{"formula": "tetragonal ThNBr", "sg": "P4/nmm", "case": "missing bromine atom (v(Br))", "xc": "ML-HSE06", "remark": "further charges may be stable", "trap level Et − Ev (0/−1) [eV]": 3.57}
{"formula": "amorphous Al–Ta–Hf–O (16.8 at.% Al, 11.6 at.% Ta, 5.8 at.% Hf and 65.8 at.% O)", "xc": "ML-r²SCAN+rVV10", "remark": "a learned potential made the glass", "energy of formation ΔEf [eV atom⁻¹]": -3.22}
{"formula": "amorphous Ca–Si–Ta–O–N (21 at.% Ca, 16.2 at.% Si, 6.6 at.% Ta, 29.3 at.% O and 27 at.% N)", "xc": "ML-r²SCAN+rVV10", "remark": "a learned potential made the glass", "Young's modulus of elasticity [GPa]": 101}
{"formula": "orthorhombic KMgHF2", "sg": "Pmma", "case": "fluorine interstitial (F(i))", "xc": "ML-r²SCAN with HSE06 band edges", "remark": "further charges may be stable", "trap level Et − Ev (+1/0) [eV]": 1.14}